Estimated by a model fitted to DFT

A complex of Re replacing an In atom and Si at a Zn site in InGaZnO4 in P2/m (an ordered alloy) was studied in ML-HSE06 (remark: shallow levels aren't counted), where its depth of the +6/+5 level below the CBM equals 2.14 eV.
Nb interstitial in charge state 0 in GaP (zinc-blende) was studied in ML-predicted r2SCAN, where its migration enthalpy equals 1.41 eV.